# ML estimates

We ran ML-r2SCAN+rVV10 on As<sub>3</sub>Sb<sub>3</sub>Zr<sub>10</sub> (space group Pnma) and found that its cohesive energy (E<sub>coh</sub>) is 5.8 eV atom⁻¹.
When Ca<sub>8</sub>Mg<sub>2</sub>NiRh (space group P422) is calculated with ML-r2SCAN, the cohesive energy (E<sub>coh</sub>) is 2.6 eV atom⁻¹.
When CuIr<sub>2</sub>Ti<sub>4</sub> (space group R-3m) is calculated with ML-r2SCAN, the cohesive energy (E<sub>coh</sub>) is 5.9 eV atom⁻¹.
We ran ML-r2SCAN on Be<sub>4</sub>LiN<sub>8</sub>Ta<sub>3</sub> (space group P-4) and found that its cohesive energy (E<sub>coh</sub>) is 6.1 eV atom⁻¹.
We ran ML-r2SCAN on Mn<sub>6</sub>Si<sub>5</sub> (space group Ibam) and found that its cohesive energy (E<sub>coh</sub>) is 4.3 eV atom⁻¹.
When AlCuN<sub>4</sub>Si<sub>2</sub> (space group I-4) is calculated with ML-r2SCAN+rVV10, the cohesive energy (E<sub>coh</sub>) is 5.8 eV atom⁻¹.
We ran ML-r2SCAN on Al<sub>2</sub>Ni<sub>3</sub>Np (space group P-3m1) and found that its cohesive energy (E<sub>coh</sub>) is 4.8 eV atom⁻¹.
When Au<sub>10</sub>Sc<sub>8</sub>YZr (space group P4/mmm) is calculated with ML-r2SCAN, the cohesive energy (E<sub>coh</sub>) is 4.7 eV atom⁻¹.
When CGa<sub>2</sub>Mg<sub>3</sub>Sc<sub>3</sub> (space group P-3) is calculated with ML-r2SCAN, the cohesive energy (E<sub>coh</sub>) is 3.8 eV atom⁻¹.
We ran ML-r2SCAN on AuBa<sub>8</sub>Ir<sub>2</sub> (space group C2/m) and found that its cohesive energy (E<sub>coh</sub>) is 3.4 eV atom⁻¹.
We ran ML-r2SCAN on Ba<sub>3</sub>Mg<sub>8</sub>Y (space group R3m) and found that its cohesive energy (E<sub>coh</sub>) is 2.0 eV atom⁻¹.
When AgCl<sub>6</sub>Mn<sub>2</sub>Na (space group R3) is calculated with ML-r2SCAN+rVV10, the cohesive energy (E<sub>coh</sub>) is 3.4 eV atom⁻¹.
We ran ML-r2SCAN on Ca<sub>2</sub>MgOSc (space group P4/mmm) and found that its cohesive energy (E<sub>coh</sub>) is 3.8 eV atom⁻¹.
We ran ML-r2SCAN on Y8Co3Ag (space group Pmm2) and found that its cohesive energy (E<sub>coh</sub>) is 4.2 eV atom⁻¹.
When GeTi<sub>2</sub>Zr (space group Fm-3m) is calculated with ML-r2SCAN, the cohesive energy (E<sub>coh</sub>) is 5.1 eV atom⁻¹.
When B<sub>6</sub>W (space group Pmm2) is calculated with ML-r2SCAN, the cohesive energy (E<sub>coh</sub>) is 6.6 eV atom⁻¹.